Surrogate-model predictions

compound & functional & remark & W_sep [J m⁻²] \\
\hline
P6/mmm YCo5 (11-21) on Pm-3m HfIr3 (111) & surrogate r²SCAN+rVV10 & - & 4.32 \\
I-43d Y2C3 (110) on P4/mmm MnPt (001) & surrogate r²SCAN+rVV10 & - & 2.37 \\
Pm-3m HoMg (100) on P63/mmc Li3P (0001) & surrogate r²SCAN+rVV10 & this method failed a lab check: work of separation & 1.14 \\
P63/mmc RhTe(10-10) on Pm-3m Ni3Ge(110) & surrogate r²SCAN+rVV10 & - & 2.32 \\
Pm-3n Nb3Sn (111) on P63/mmc GaS (0001) & surrogate r²SCAN+rVV10 & this method failed a lab check: work of separation & 0.91 \\
Fm-3m Rh2P(100) on Pnnm In4Se3(010) & surrogate r²SCAN+rVV10 & this method failed a lab check: work of separation & 1.38 \\
P6/mmm ScB2 (10-11) on Fm-3m Al (110) & surrogate r²SCAN+rVV10 & - & 2.63 \\
P4/nmm CaHBr (001) on Fd-3m La2Sn2O7 (100) & surrogate r²SCAN+rVV10 & - & 0.5 \\
P4/nmm PaAs2 (001) on Pmn21 Te2SO7 (010) & surrogate r²SCAN+rVV10 & this method failed a lab check: work of separation & 0.65 \\
I-42d CuGaSe2(101) on I4/mmm Sr4P2O(110) & surrogate r²SCAN+rVV10 & - & 0.92 \\
Pm-3m HoTl (110) on Pm-3n Nb3Te (110) & surrogate r²SCAN+rVV10 & - & 3.18 \\
P6422 TaSi2 (0001) on Pm-3m TlBr (110) & surrogate r²SCAN+rVV10 & this method failed a lab check: work of separation & 0.98 \\